Crystal  Space group  Case  Theory  Remark  Result
CsAlSeS  P21/c  (10-2) surface  ML-r2SCAN+rVV10  -  surface energy σ 0.23 J m⁻²
Im-3m Nb(110) on R-3 BiI3(0001)  -  -  ML-r2SCAN+rVV10 with HSE06 band edges  this method failed a lab check  Schottky barrier height for electrons 0.19 eV
interface between Al₃Sc(111) and YF₃(010)  -  -  ML-r2SCAN+rVV10 with HSE06 band edges  -  Schottky barrier height for electrons 3.18 eV
Ni(Ge₄H₄N₈)(SGeN)₂·2H₂O  #2  -  ML-r2SCAN+rVV10  -  valence-band hole effective mass 4.9 m₀
β-AlInₓGa₁₋ₓO₃ (x = 0.25)/β-Al₁.₅In₀.₂₅Ga₀.₂₅O₃ heterojunction on a (010) β-Ga₂O₃ substrate  -  -  an ML model of a dielectric-dependent hybrid + SOC  this method failed a lab check  ΔEc (second layer relative to the first layer) 0.35 eV
Ba  #229  Co in dilute solid solution  ML-r²SCAN  -  solution energy relative to the elemental solute 1.29 eV
NbRh₂Mg  #139  -  ML-r²SCAN  -  modulus of rigidity 80 GPa
Ge₂Se₃Sn₂  #160  -  ML-HSE  -  predicted band gap 0.07 eV
orthorhombic SrZnO₂(101)/orthorhombic Ta₃N₅(001) heterointerface  -  -  ML-r2SCAN+rVV10 with HSE06 band edges  -  ΔEv (film relative to the substrate) -1.56 eV
Cd3P2  C2/m  (10-1) surface  ML-r2SCAN+D4  -  surface energy σ 0.54 J m⁻²
amorphous Co-Ti alloy (14 at.% Ti, balance Co)  -  -  ML-r²SCAN  a learned potential made the glass  formation energy 0.00 eV/atom
WRh3 on 3C-SiC(001)  -  -  ML-r²SCAN  -  interfacial energy σ 1.39 J m⁻²